Throughout this document, values are a machine-learned model's estimates of what the named functional would produce, not calculations or measurements. Some random noise has been added.

The predicted best-site segregation energy for interstitial carbon at the interface of Ge (110) with an overlayer of ZrRh3 (remark: an idealized interface), using ML-estimated r²SCAN, is about -2.0 eV.
[ML-estimated r²SCAN] The dopant segregation energy for substitutional magnesium where Ni3Sb meets Si (111) (remark: an idealized interface) is -2.98 eV.
If you need the dopant segregation energy for the LaGa2/Si (110) interface with antimony substituting for Si (remark: an idealized interface), ML-estimated r²SCAN gives about -1.4 eV.
For the cobalt interstitial at the boundary between SiGe (100) and a film of Pd3Pb (remark: an idealized interface), the ML-estimated r²SCAN minimum segregation energy (interface minus semiconductor interior, at the most favourable site) is about -1.47 eV.
Modelling interstitial sulfur located at the Ge (100)/Zn (hcp) boundary (remark: an idealized interface) with ML-estimated r²SCAN, one finds that the best-site segregation energy (interface minus semiconductor interior) is about -2.6 eV.
What does ML-estimated r²SCAN give for the segregation energy (final minus initial energy as the dopant leaves the semiconductor interior for the best interface site) of substitutional phosphorus on the Si site at an interface site in the ZrSi/Si (110) stack (remark: an idealized interface)? -0.8 eV.
Next is the gallium-on-Si substitution at the interface of Si (111) with an overlayer of MoAl5 (remark: an idealized interface), where ML-estimated r²SCAN puts the interfacial segregation energy (energy at the preferred interface site, taking the semiconductor interior as zero) at -0.8 eV.
